Estimates for ideal, clean interfaces

formula & functional & remark & work of separation (WoS) [J/m2] \\
\hline
Pm-3m LaPb$_{3}$(111)/Fm-3m Li$_{2}$Te(111) interface & ML-r²SCAN+rVV10 & this method failed a lab check: work of separation & 0.44 \\
P6$_{3}$/mmc InSe(0001)/R-3m La$_{2}$GeI$_{2}$(0001) interface & ML-r²SCAN+rVV10 & - & 0.17 \\